Approximate values from a learned model for materials that may not exist

| Formula | Symmetry | Case | Method | Remark | Result |
|---|---|---|---|---|---|
| Sr2ZnO2Br2 | #139 | - | ML-r²SCAN+rVV10 shifted to the HSE06 gap | - | refractive index in the long-wavelength limit 1.90 |
| melt-quenched amorphous HfO2-MgO-TiO2-SiO2 (36 mol% MgO, 8 mol% TiO2 and 3 mol% SiO2, balance HfO2) | - | - | ML-r²SCAN with HSE06's shift | a learned potential made the glass; this method failed a lab check | refractive index at a wavelength of 633 nm 1.980 |
| Na4GeS4 | #62 | - | ML-DFT (r2SCAN) | - | estimated dE_g/d ln V -1.69 eV |
| Hf2ZrZnSn2Ir3 | #189 | - | ML-DFT (r2SCAN) | - | average speed of sound 2.55 km s⁻¹ |
| NiPd3Au6 | #12 | - | ML-DFT (r2SCAN) | - | interband ε2 at 1 eV 39.1 |
| MgHgCd2S4 | I-42m | Al on Mg's site | ML-hybrid DFT (HSE06) | further charges may be stable | (+/0) defect level below the bottom of the conduction band 0.02 eV |
| OMoBi4 | #140 | - | ML-DFT (r2SCAN) | - | unscreened Drude plasma frequency ħω_p 2.98 eV |
| SbGaIr2S6 | #11 | Cl_S defect, growth conditions giving the lowest defect formation energy | ML-r²SCAN with HSE06 band edges | further charges may be stable | defect formation energy at the valence band maximum (q = +1) 0.30 eV |
| Co21NiAg2 | P-6m2 | - | ML-DFT (r2SCAN) | - | plasma frequency along the direction where it is lowest 5.41 eV |
| Pd5Ag2Sn | #139 | - | ML-DFT (r2SCAN) | - | C66 48.5 GPa |
| Ca2Ni6P | #12 | - | ML-DFT (r2SCAN) | - | L* 79.1 |
| CaNiIrAl2 | #129 | - | ML-DFT (r2SCAN) | - | light transmittance τv of a 10 nm layer 25.1 % |
| RuGa2(010) covered by Al(111) | - | - | ML-r²SCAN+rVV10 with HSE06 band edges | this method failed a lab check | Schottky barrier height for holes -0.11 eV |
| RbLiSnSb2 | I-4m2 | - | ML-r²SCAN+rVV10 | - | energy of formation including the spin-orbit interaction -0.47 eV/atom |
| Ag4Au3Sn2 | C2/m | - | ML-DFT (r2SCAN) | - | λ × ρ0 12.9 ×10⁻¹⁶ Ω m² |
| ZrBeB3 | #194 | - | ML-DFT (r2SCAN) | - | plasma frequency along the direction where it is lowest 4.15 eV |